Crystal	Symmetry	Case	Functional	Remark	Result
Mg3Cd4Hg9S16	P-1	-	ML-r2SCAN and r2SCAN+rVV10	-	high-frequency dielectric constant 6.53
Cr3Pt on amorphous Al2O3	-	-	ML-DFT-r2SCAN	a learned potential made the glass; this method failed a lab check	effective work function (EWF) 4.42 eV
ordered LuI0.5Br2.5	Fdd2	-	ML-DFT-r2SCAN	-	ΔH_f -1.95 eV per atom
Sc	P4132	dilute Pd solute	ML-DFT-r2SCAN	-	enthalpy of solution from the pure element -1.51 eV
Ca15ZrZn3O20	P2_13	-	ML-DFT-r2SCAN	-	electron effective mass m* 0.51 m0
Na0.5K0.5TaO3–SrHf0.25Zr0.75O3 heterointerface on NaNbO3(001)	-	-	an ML model of a dielectric-dependent hybrid + spin-orbit coupling	this method failed a lab check	valence band offset (K0.5Na0.5TaO3 relative to SrZr0.75Hf0.25O3) 0.08 eV
Y0.5La0.5ScO3–Pb0.5Ca0.5SnO3 heterointerface on YInO3(001)	-	-	an ML model of a dielectric-dependent hybrid + spin-orbit coupling	this method failed a lab check	conduction band offset (Ca0.5Pb0.5SnO3 relative to La0.5Y0.5ScO3) -2.26 eV
Cs7Ca2H11	I4/mmm	-	ML-r2SCAN+rVV10	without LO-TO splitting	highest-frequency Γ mode without LO–TO splitting 1150 1/cm
KCa2Mn2TlBr10	C2/c	-	ML-r2SCAN+U+rVV10	-	electron effective mass m* 3.7 m0
HfSiS/1L ZrS2 junction	-	-	ML-r2SCAN+rVV10	-	unrelaxed separation energy per unit area 0.27 J m-2
Ba2Ge2S5	P21/c	S vacancy	ML-r2SCAN+rVV10 with HSE06 band edges	further charges may be stable	charge-state transition level (+1/0) referenced to the VBM 0.80 eV
Li2TbFe2O5	Cc	-	ML-r2SCAN+U	without LO-TO splitting	highest-frequency Γ mode without LO–TO splitting 662 1/cm
K3(SH)S	P2_1/c	-	ML-r2SCAN+rVV10	-	hole effective mass 8.5 m0
BiLu0.25In0.75O3–BaZrO3 heterointerface on Ba0.5Sr0.5Sn0.25Ge0.75O3(001)	-	-	an ML model of a dielectric-dependent hybrid + spin-orbit coupling	this method failed a lab check	valence band offset (BiIn0.75Lu0.25O3 relative to BaZrO3) 1.30 eV
(20-1)-oriented Li6Ni9CoO20 surface	C2/m	-	ML-DFT-PBEsol	-	surface energy γ 0.90 J m-2
Co2Cu2O5(SO3)2	P21/m	-	ML-r2SCAN+U and HSE06	-	static ε_r 9.4
a-Ta18Ti82	-	-	ML-DFT-r2SCAN	a learned potential made the glass	mass per unit volume 6.85 g/cm³
amorphous HfN0.19O1.71 on a 3C-SiC substrate	-	-	ML-r2SCAN with hybrid band edges	a learned potential made the glass; this method failed a lab check	electron tunneling barrier 2.16 eV
Pd2Si in contact with ZnTe (110)	-	-	ML-DFT-r2SCAN	-	specific interface energy γ_i 1.02 J m-2
IrPd4Rh7W4Se24	P4mm	-	ML-DFT-HSE06	-	estimated bandgap 0.12 eV
BaBi2B4O10	P21/c	Ag on Bi's site	ML-DFT-HSE06	further charges may be stable	charge-state transition level (+1/0) referenced to the VBM 0.48 eV
amorphous Co47P22Cu19Ta12	-	-	ML-DFT-r2SCAN	a learned potential made the glass; the modulus is about 15% above a fully relaxed glass's	Young's modulus E 155 GPa
Cu2SnTe3	Imm2	Cu–Sn antisite pair, charge: 0	ML-r2SCAN+rVV10	-	ΔE for site exchange of a nearby atom pair 1.06 eV
Ga2SiSe	I-42d	neutral Ga vacancy, Ga-rich	ML-r2SCAN+rVV10	-	E_form 2.33 eV